# Neural-network predictions for possibly hypothetical materials

ML-r²SCAN run on Cu3Ga/ZrO2 (remark: a learned potential made the glass) finished: unrelaxed work of separation = 0.94 J/m²
ML-r²SCAN run on Ni3Ru/SiO2 (remark: a learned potential made the glass) finished: unrelaxed work of separation = 0.82 J/m²
ML-r²SCAN run on MgPt on amorphous ZrO2 (remark: a learned potential made the glass) finished: unrelaxed work of separation = 2.23 J/m²
ML-r²SCAN run on ReTi/SiO2 (remark: a learned potential made the glass) finished: unrelaxed work of separation = 2.78 J/m²
ML-r²SCAN run on YTc/ZrO2 (remark: a learned potential made the glass) finished: unrelaxed work of separation = 3.79 J/m²
ML-r²SCAN run on Fe3Ta on amorphous HfO2 (remark: a learned potential made the glass) finished: unrelaxed work of separation = 2.92 J/m²
ML-r²SCAN run on Au3Pt/ZrO2 (remark: a learned potential made the glass) finished: unrelaxed work of separation = 0.69 J/m²
ML-r²SCAN run on ScZn/Al2O3, with 4.5 interfacial O atoms per nm² (remark: a learned potential made the glass) finished: unrelaxed work of separation = 3.24 J/m²
ML-r²SCAN run on Au3Ir/SiO2 (remark: a learned potential made the glass) finished: unrelaxed work of separation = 0.10 J/m²
ML-r²SCAN run on crystalline LaNb/HfSiO4, with 4.5 interfacial O atoms per nm² (remark: a learned potential made the glass) finished: unrelaxed work of separation = 2.46 J/m²
ML-r²SCAN run on crystalline Nb3YN4/HfSiO4 (remark: a learned potential made the glass) finished: unrelaxed work of separation = 1.38 J/m²
ML-r²SCAN run on BaRu/SiO2 (remark: a learned potential made the glass) finished: unrelaxed work of separation = 2.04 J/m²
ML-r²SCAN run on IrSi3 on amorphous HfO2 (remark: a learned potential made the glass) finished: unrelaxed work of separation = 2.16 J/m²
ML-r²SCAN run on Sr3Sn/ZrO2 (remark: a learned potential made the glass) finished: unrelaxed work of separation = 2.87 J/m²
ML-r²SCAN run on PdRu/SiO2 (remark: a learned potential made the glass) finished: unrelaxed work of separation = 0.38 J/m²
ML-r²SCAN run on crystalline HfW/HfO2 (remark: a learned potential made the glass) finished: unrelaxed work of separation = 3.83 J/m²